# Learned estimates of DFT results for known or invented materials

According to ML-r2SCAN, KSr9TlH17Br7 (P312) has a distance to the next valence band of 0.949 eV.